## Sr$_{6}$HfSe$_{8}$ (space group Fm-3m), temperature: 300 K
ML-DFT (r2SCAN) results
lattice thermal conductivity κ$_{pure}$ of isotopically pure material: 3.21 W/(m K)